Estimates, from a fitted model

# ML-estimated average volume per atom [Å³]; ML-estimated bulk modulus [gigapascals]; ML-estimated Debye temperature [K]; ML-estimated thermal conductivity [W/mK]; ML-estimated enthalpy of formation from the elements [eV per atom]
YB$_{2}$Rh$_{3}$ 12.99 227 524 25.8 -0.73
Ba$_{4}$HfAs$_{4}$ 34.0 36.7 190 0.90 -1.27
Mn$_{3}$Sm$_{2}$Se$_{3}$O$_{12}$ 14.36 70 335 1.57 -2.09
Zr$_{2}$La$_{4}$Cu$_{3}$H$_{12}$O$_{19}$ 10.29 73 406 1.66 -2.15
KAgI2 36.6 16.3 119 0.409 -0.99
Nb$_{3}$ClS$_{7}$ 20.8 40.1 266 2.45 -1.11
Cl6ErSe6 29.0 13.7 141 0.73 -0.91
Dy$_{2}$HfAs$_{2}$Se$_{2}$S$_{8}$ 23.5 39.3 232 1.00 -1.18
Na3PF6 13.74 25.7 288 1.46 -2.85
Se$_{3}$Te$_{3}$I 31.7 18.4 142 0.68 0.00
RbBa$_{4}$B$_{3}$O$_{9}$ 16.23 57 259 1.51 -2.98
ZnGa$_{2}$O$_{3.81}$N$_{0.19}$ 10.60 187 534 7.2 -2.09
AlTeClO$_{4}$ 15.67 42.7 359 3.96 -1.89
Zn$_{2}$AsH$_{9}$C$_{6}$MoO$_{9}$ 11.02 24.1 299 1.85 -0.84
KH$_{3}$C$_{5}$N$_{2}$ 12.25 15.2 287 2.81 -0.02
Ba3La4O9 (R3) 18.90 88 307 1.34 -3.40
Bi3HLiNaO8Si 13.51 59 296 1.08 -1.79
Ni0.58Zn0.42Fe2O4 10.45 180 531 6.4 -1.67
Ca$_{3}$(BS$_{3}$)As (P6$_{3}$/mmc, No. 194) 22.7 45.8 343 2.27 -1.59
Na2MnSb5O15 11.81 145 492 6.7 -1.76
TiBr4O12 14.71 27.3 273 1.66 -0.43
RbGa$_{2}$Cl$_{7}$ 29.3 10.7 157 0.78 -1.61
Ba$_{3}$Er$_{2}$S$_{16}$As$_{4}$ 25.4 31.7 229 0.96 -1.16
SiH17O3N5 8.36 16.3 409 2.07 -0.71